Approximate values from a learned model for possibly hypothetical materials.

Task: estimate the ML-HSE result for Li7Nb(SO4)6 (R-3).
Answer: predicted band gap 4.39 eV

Task: estimate the ML-HSE result for Cr4Te4Rh2Se3S2 (P3).
Answer: predicted band gap 0.00 eV